Pr17Dy6SbO36 [P1] (at 300 K) was studied in ML-DFT-r2SCAN, where its isotopically pure lattice thermal conductivity equals 3.8 W/(m K).
Hf15SnO32 [P1] (for T = 300 K) was studied in ML-DFT-r2SCAN, where its isotopically pure lattice thermal conductivity equals 6.9 W/(m K).